## Mg6Cd2SeS7 in P21/c
ML-r2SCAN meta-GGA results
isotopically pure average lattice thermal conductivity at 300 K (r2SCAN, BTE): 4.0 W m⁻¹ K⁻¹

## orthorhombic Au4 Se3 Tl2 in Pmmn, temperature: 300
ML-r2SCAN meta-GGA results
isotopically pure average lattice thermal conductivity at 300 K (r2SCAN, BTE): 0.37 W m⁻¹ K⁻¹

## hexagonal ordered W0.75Mo0.25S2 in P-6m2
ML-r2SCAN+rVV10 results
isotopically pure average lattice thermal conductivity at 300 K (r2SCAN, BTE): 141 W m⁻¹ K⁻¹

## BaCdAsH in P63mc, at 300 K
ML-r2SCAN meta-GGA results
phonon thermal conductivity of the isotopically pure crystal: 3.7 W m⁻¹ K⁻¹

## trigonal Ba1 Mg1 Se2 in P-3m1, at T = 300 K
ML-r2SCAN+rVV10 results
phonon thermal conductivity of the isotopically pure crystal: 2.42 W m⁻¹ K⁻¹

## cubic Cr2 Mn1 Se2 Te2 in F-43m, at T = 300 K
ML-r2SCAN meta-GGA results
phonon thermal conductivity of the isotopically pure crystal: 7.3 W m⁻¹ K⁻¹

## monoclinic As1 Ga6 Ni4 O21 V3 in C2, at T = 300 K
ML-r2SCAN+U results
phonon thermal conductivity of the isotopically pure crystal: 6.9 W m⁻¹ K⁻¹

## monoclinic ordered Sc0.5In0.5N in P2/m
ML-r2SCAN+rVV10 results
isotopically pure average lattice thermal conductivity at 300 K (r2SCAN, BTE): 15.1 W m⁻¹ K⁻¹

## monoclinic Ba6 S1 Te5 in C2/m, at T = 300 K
ML-r2SCAN+rVV10 results
phonon thermal conductivity of the isotopically pure crystal: 3.8 W m⁻¹ K⁻¹

## AgBaBTe3 in P21/c, at 300 K
ML-r2SCAN meta-GGA results
phonon thermal conductivity of the isotopically pure crystal: 0.40 W m⁻¹ K⁻¹

## tetragonal Cd1 Ge4 P8 Zn3 in I-42d, at T = 300 K
ML-r2SCAN+rVV10 results
phonon thermal conductivity of the isotopically pure crystal: 23.0 W m⁻¹ K⁻¹

## orthorhombic Cs2 F7 Fe2 O8 P3 in P2_12_12_1, at T = 300 K
ML-r2SCAN+rVV10 results
phonon thermal conductivity of the isotopically pure crystal: 0.76 W m⁻¹ K⁻¹

## orthorhombic Ni1 O4 Pt1 Sr1 in Imma, at T = 300 K
ML-r2SCAN+U results
phonon thermal conductivity of the isotopically pure crystal: 7.8 W m⁻¹ K⁻¹

## Na2Sn(C2O4)2 in C2/c
ML-r2SCAN meta-GGA results
isotopically pure average lattice thermal conductivity at 300 K (r2SCAN, BTE): 0.93 W m⁻¹ K⁻¹

## triclinic Cu1 Mo1 O4 in P-1, at T = 300 K
ML-r2SCAN meta-GGA results
phonon thermal conductivity of the isotopically pure crystal: 4.8 W m⁻¹ K⁻¹

## tetragonal Ba1 Li3 N2 P1 Si1 in P4/nbm
ML-r2SCAN+rVV10 results
isotopically pure average lattice thermal conductivity at 300 K (r2SCAN, BTE): 5.9 W m⁻¹ K⁻¹

## trigonal Ir1 K1 S2 in P-3m1, at T = 300 K
ML-r2SCAN meta-GGA results
phonon thermal conductivity of the isotopically pure crystal: 13.2 W m⁻¹ K⁻¹

## Dion–Jacobson RbLaNb2O7 in P4/mmm
ML-r2SCAN meta-GGA results
isotopically pure average lattice thermal conductivity at 300 K (r2SCAN, BTE): 3.10 W m⁻¹ K⁻¹

## triclinic F12 K2 Pd2 Rb3 Tl1 in P-1, at T = 300 K
ML-r2SCAN meta-GGA results
phonon thermal conductivity of the isotopically pure crystal: 0.59 W m⁻¹ K⁻¹

## Ba3ZnRuO6 in P321, at 300 K
ML-r2SCAN meta-GGA results
phonon thermal conductivity of the isotopically pure crystal: 2.43 W m⁻¹ K⁻¹

## monoclinic Cs2 K1 Na6 P3 S12 in P2_1
ML-r2SCAN meta-GGA results
isotopically pure average lattice thermal conductivity at 300 K (r2SCAN, BTE): 0.39 W m⁻¹ K⁻¹

## tetragonal Ge1 P4 Si1 Zn2 in I-4, at T = 300 K
ML-r2SCAN meta-GGA results
phonon thermal conductivity of the isotopically pure crystal: 33 W m⁻¹ K⁻¹

## hexagonal ordered HfSe1.5S0.5 in P-6m2, temperature: 300
ML-r2SCAN+rVV10 results
isotopically pure average lattice thermal conductivity at 300 K (r2SCAN, BTE): 9.1 W m⁻¹ K⁻¹

## trigonal Mo3 O4 P2 Se2 W1 in P3m1, at T = 300 K
ML-r2SCAN+rVV10 results
phonon thermal conductivity of the isotopically pure crystal: 61 W m⁻¹ K⁻¹

## monoclinic Ba1 Br6 Cl2 Ge2 Sc2 Se2 in C2/c, at T = 300 K
ML-r2SCAN+rVV10 results
phonon thermal conductivity of the isotopically pure crystal: 0.58 W m⁻¹ K⁻¹

## monoclinic Ca7 Mg2 N6 in C2/m, temperature: 300
ML-r2SCAN meta-GGA results
isotopically pure average lattice thermal conductivity at 300 K (r2SCAN, BTE): 2.51 W m⁻¹ K⁻¹

## cubic Ca1 Cu3 Hf4 O12 in Im-3, at T = 300 K
ML-r2SCAN+U results
phonon thermal conductivity of the isotopically pure crystal: 5.0 W m⁻¹ K⁻¹

## tetragonal ordered GaAs0.25P0.75 in I-42m, temperature: 300
ML-r2SCAN+rVV10 results
isotopically pure average lattice thermal conductivity at 300 K (r2SCAN, BTE): 54 W m⁻¹ K⁻¹

## monoclinic As2 Fe2 Ge2 Mg2 O13 in C2/c, at T = 300 K
ML-r2SCAN+U results
phonon thermal conductivity of the isotopically pure crystal: 6.4 W m⁻¹ K⁻¹

## trigonal Br6 Mn1 Zr1 in P-31c, at T = 300 K
ML-r2SCAN+U+rVV10 results
phonon thermal conductivity of the isotopically pure crystal: 0.95 W m⁻¹ K⁻¹

## monoclinic CaZnHgO4·H2O in Cc, at T = 300 K
ML-r2SCAN meta-GGA results
phonon thermal conductivity of the isotopically pure crystal: 2.86 W m⁻¹ K⁻¹

## monoclinic O5 Sc2 Si1 in P2_1/c, at T = 300 K
ML-r2SCAN meta-GGA results
phonon thermal conductivity of the isotopically pure crystal: 4.4 W m⁻¹ K⁻¹